Rough figures, taken from calculations and perturbed at random

- Al2O3 in C2/m, #12, Mn_i diffusion, θ-phase, neutral, unpaired electrons: 3: approximate r2SCAN migration barrier E_m in the [0 1 0] direction 0.25 eV
- diamond-cubic Ge in Fd-3m, #227, B_Ge-N_Ge associate: approximate HSE06 E(1−/3−) - E_VBM 0.6 eV
- WS2 in P63/mmc, #194, Co_i diffusion, bulk 2H, +1 charge state, unpaired electrons: 2: approximate HSE06 (0 0 1) in-plane migration barrier 0.52 eV
- HfSiO4 in I41/amd, N migration by the vacancy mechanism, zircon-type, on O's site, paired with a vacancy of O, charge -1: approximate r2SCAN (remark: At the highest saddle the closed shell isn't the lowest electronic state) migration barrier E_m in the [0 1 0] direction 3.97 eV
- cubic Sc2O3 in Ia-3, Al on Sc's site next to a vacancy of O: approximate HSE06 E_bind (positive means attraction) for Al_Sc^{0} + Va_O^{1+} -> (Al_Sc-Va_O)^{1+} 0.33 eV
- monoclinic HfO2 in P21/c, #14, Lu_Hf-Ti_Hf associate: approximate HSE06 E_bind (positive means attraction) for Lu_Hf^{0} + Ti_Hf^{0} -> (Lu_Hf-Ti_Hf)^{0} 0.12 eV
- beta-Si3N4, Hf_Si-Va_N associate: approximate HSE06 E(1+/0) - E_VBM 2.53 eV
- CaF2 in Fm-3m, La on Ca's site next to La on Ca's site: approximate HSE06 (remark: the host may rearrange around La_Ca–La_Ca(-1)) E(0/1−) - E_VBM 8.32 eV
- monoclinic Ga2O3, Zn_Ga-Va_O associate: approximate HSE06 E_bind (positive means attraction) for Zn_Ga^{1-} + Va_O^{0} -> (Zn_Ga-Va_O)^{1-} 0.78 eV
- wurtzite BeO in P63mc, #186, H_i-H_i associate: approximate HSE06 E_bind (positive means attraction) for H_i^{1-} + H_i^{1-} -> (H_i-H_i)^{2-} -0.24 eV
- InGaZnO4 in P2/m, #10, Sn_In-Va_In associate, an ordered alloy: approximate HSE06 (remark: Sn_In–v_In(+2) can rearrange into a lower defect; the host may rearrange around Sn_In–v_In(+2); a lower state of Sn_In–v_In(+2) may be missing; the host may rearrange around v_In(0)) E_bind (positive means attraction) for Fermi energy at the valence band edge 0.74 eV
- 4H-SiC in P63mc, #186, Va_Si-Va_Si associate: approximate HSE06 (remark: v_Si–v_Si(-1) can rearrange into a lower defect; v_Si–v_Si(-2) can rearrange into a lower defect; the host may rearrange around v_Si–v_Si(-1)) E_CBM - E(1−/2−) 1.13 eV
- ordered Hf0.5Zr0.5O2 in Pc, #7, La_Zr-Si_Hf associate, an ordered alloy: approximate HSE06 (remark: the host may rearrange around La_Zr–Si_Hf(+1); the host may rearrange around La_Zr–Si_Hf(+2)) E(2+/1+) - E_VBM 0.6 eV
- BN in P63/mmc, #194, Fe_i diffusion, hexagonal, +1 charge state, unpaired electrons: 3: approximate r2SCAN (0 0 1) in-plane migration barrier 0.45 eV
- α-quartz GeO2 in P3121, Al on Ge's site next to P on Ge's site: approximate HSE06 (remark: the host may rearrange around Al_Ge–P_Ge(-2); Al_Ge–P_Ge(-2) may not be converged; at or just beyond a band edge in HSE06) E(0/2−) - E_VBM 5.95 eV
- hexagonal GaN, P_N-Sn_Ga associate: approximate HSE06 E_bind (positive means attraction) for Fermi energy at the valence band edge -0.66 eV
- zinc-blende CdTe in F-43m, #216, Cl_Te-In_Cd associate: approximate HSE06 E_bind (positive means attraction) for Cl_Te^{1+} + In_Cd^{1+} -> (Cl_Te-In_Cd)^{2+} -1.08 eV
- Ir in Fm-3m, Mo migration by the vacancy mechanism, fcc, on Ir's site, paired with a vacancy of Ir: approximate r2SCAN three-dimensional migration energy 2.77 eV
- Y2O3 in Ia-3, #206, Pd_i diffusion, bixbyite, neutral: approximate r2SCAN three-dimensional migration energy 0.06 eV
- wurtzite AlN, Ca_Al-Y_Al associate: approximate HSE06 E_bind (positive means attraction) for Ca_Al^{1-} + Y_Al^{0} -> (Ca_Al-Y_Al)^{1-} 0.37 eV
- baddeleyite (ZrO2), Si_Zr-F_i associate: approximate HSE06 (remark: some electrons of Si_Zr–F_i(-3) may be the host's own; Si_Zr–F_i can rearrange into a lower defect; some electrons of Si_Zr(-2) may be the host's own; F_i can rearrange into a lower defect) E_bind (positive means attraction) for Si_Zr^{2-} + F_i^{1-} -> (Si_Zr-F_i)^{3-} -0.06 eV
- c-In2O3, Ti_In-Va_In associate: approximate HSE06 E_bind (positive means attraction) for neutral pair from neutral constituents 1.04 eV
- rutile TiO2, F_O-F_O associate: approximate HSE06 (remark: sensitive to the host's soft mode) E_bind (positive means attraction) for neutral pair from neutral constituents -0.24 eV
- diamond cubic Si in Fd-3m, #227, Va_Si-Va_Si associate: approximate HSE06 E_bind (positive means attraction) for neutral pair from neutral constituents 2.24 eV